Neural-network predictions for materials that may not exist

Compound, Space group, Case, Method, Remark, Result
ZnBiS, "Pnma, No. 62", -, ML-DFT-HSE06, -, estimated band gap 0.15 eV
Li4B9S9, P-1, Cu on B's site, ML-r2SCAN with HSE06 band edges, further charges may be stable, (0/-1) thermodynamic transition level above the valence band edge 1.60 eV